{"formula": "tetragonal radium copper sulfide RaCu2S2", "sg": "I4/mmm, #139", "xc": "ML-DFT-r2SCAN", "r2SCAN-calculated ε_inf": 8.1}
{"formula": "Ba12Zr9Mo2O36", "sg": "R-3m", "xc": "ML-DFT-r2SCAN", "electronic part of the relative permittivity (εel)": 4.64}
{"formula": "orthorhombic CoGaTmLaO6", "sg": "Pnma, #62", "xc": "ML-r2SCAN0", "electronic part of the relative permittivity (εel)": 4.52}
{"formula": "Li4NH", "sg": "I41/a", "xc": "ML-DFT-r2SCAN", "electronic part of the relative permittivity (εel)": 4.37}
{"formula": "GdYO3", "sg": "C2", "xc": "ML-DFT-r2SCAN", "electronic part of the relative permittivity (εel)": 3.87}
{"formula": "tetragonal In2MgGeP4", "sg": "I-42m, #121", "xc": "ML-HSEsol", "electronic part of the relative permittivity (εel)": 8.6}
{"formula": "YH2Br", "sg": "P3m1", "xc": "ML-DFT-HSE06", "electronic part of the relative permittivity (εel)": 4.88}
{"formula": "rhombohedral IrRu3Sn6LaTe6", "sg": "R-3, #148", "xc": "ML-DFT-r2SCAN", "r2SCAN-calculated ε_inf": 21.8}
{"formula": "monoclinic rubidium chromium sulfide RbCr5S8", "sg": "C2/m, #12", "xc": "ML-DFT-HSE06", "electronic part of the relative permittivity (εel)": 7.72}
{"formula": "Zn4P2IBrO8", "sg": "P21/c", "xc": "ML-DFT-r2SCAN", "electronic part of the relative permittivity (εel)": 3.06}
{"formula": "trigonal strontium tungsten oxide Sr3W2O9", "sg": "P3, #143", "xc": "ML-DFT-HSE06", "electronic part of the relative permittivity (εel)": 3.67}
{"formula": "Sc2O2S", "sg": "C2221", "xc": "ML-DFT-r2SCAN", "electronic part of the relative permittivity (εel)": 5.81}
{"formula": "cubic Fe3Cu4Be3O12Se", "sg": "P-43n, #218", "xc": "ML-DFT-HSE06", "electronic part of the relative permittivity (εel)": 5.16}
{"formula": "tetragonal C12H16AgAsF4N4O2", "sg": "P-4, #81", "xc": "ML-r2SCAN and r2SCAN+rVV10", "electronic part of the relative permittivity (εel)": 2.49}
{"formula": "monoclinic WHoO4F", "sg": "C2/m, #12", "xc": "ML-DFT-HSE06", "electronic part of the relative permittivity (εel)": 2.87}
{"formula": "Th2Si2SnPtO9", "sg": "P21/c", "xc": "ML-DFT-r2SCAN", "electronic part of the relative permittivity (εel)": 4.58}
{"formula": "monoclinic barium aluminum silicate (BaAl2Si2O8)", "sg": "P21/c, #14", "xc": "ML-DFT-r2SCAN", "electronic part of the relative permittivity (εel)": 2.51}
{"formula": "cubic perovskite lanthanum gallium oxide", "xc": "ML-DFT-r2SCAN", "r2SCAN-calculated ε_inf": 4.79}
{"formula": "monoclinic Co2Na2GeO6", "sg": "C2/m, #12", "xc": "ML-DFT-HSE06", "electronic part of the relative permittivity (εel)": 3.77}
{"formula": "rhombohedral Bi2Se2S", "sg": "R-3m, #166", "xc": "ML-HSE06+D3", "electronic part of the relative permittivity (εel)": 14.5}
{"formula": "monoclinic TiGe2O6", "sg": "C2/c, #15", "xc": "ML-DFT-r2SCAN", "electronic part of the relative permittivity (εel)": 3.71}
{"formula": "rhombohedral gallium yttrium oxide Ga3YO6", "sg": "R-3, #148", "xc": "ML-DFT-HSE06", "electronic part of the relative permittivity (εel)": 3.76}
{"formula": "monoclinic Al6Sr3GeC6", "sg": "Cm, #8", "xc": "ML-DFT-HSE06", "electronic part of the relative permittivity (εel)": 8.1}
{"formula": "triclinic C14H18O10S2", "sg": "P-1, #2", "xc": "ML-DFT-r2SCAN", "electronic part of the relative permittivity (εel)": 2.73}